* Hg1 Mg2 S3 [Fdd2], N_S defect, in the growth that favours it most: ML-r²SCAN with HSE06 band edges (remark: further charges may be stable) formation energy with Fermi level in mid gap 3.56 eV
* Rb₂Se(110)/Te(101̄0) heterointerface: ML-r²SCAN+rVV10 with HSE06 band edges valence offset (film less substrate) -0.96 eV
* Ti-terminated Ti₂SC(0001) with a Zn(0001) overlayer: ML-r²SCAN+rVV10 (remark: this method failed a lab check) work of separation 3.41 J/m²
* PtSi contact on 4H-SiC(0001): ML-r²SCAN interface energy 1.35 J/m²
* In5 Mo6 O19 [P321], (112̄0) face: ML-RPBE adsorption energy of OH by RPBE -0.65 eV
* Al3 S5 Tl1 [P2/c]: ML-r²SCAN electronic permittivity 4.86
* Ti₂AlC(0001)/RuTe₂(111): ML-r²SCAN+rVV10 (remark: this method failed a lab check) work of separation 3.71 J/m²
* GaTaO4 [C2/m]: ML-r²SCAN mean lattice thermal conductivity with one isotope of each element at 300 K by the Boltzmann equation in r2SCAN 9.2 W/(m K)